Rough figures, taken from calculations and perturbed at random

Al2O3, interstitial S atom in charge state -2, corundum by approximate r2SCAN -> kinetic barrier to long-range diffusion (in all three dimensions) 2.14 eV
SiGe, ordered as zinc blende (the real alloy is random), Zr_int in the 0 charge state, unpaired electrons: 2 by approximate r2SCAN -> diffusion barrier (in all three dimensions) 2.43 eV
GaAs (space group F-43m), +2 state of diffusing Mo interstitials, zinc-blende, unpaired electrons: 2 by approximate HSE06 (remark: If the spin changes on the way, to 4 unpaired electrons, the barrier in r2SCAN could be as low as 1.17 eV; If the spin changes on the way, to 4 unpaired electrons, the barrier in HSE06 could be as low as 1.20 eV) -> kinetic barrier to long-range diffusion (in all three dimensions) 1.81 eV
ZrO2, Zr-site Si with an adjacent Zr vacancy in the -4 charge state, monoclinic by approximate r2SCAN -> energy barrier for diffusion (excluding formation) (within the (0 1 -1) plane) 4.5 eV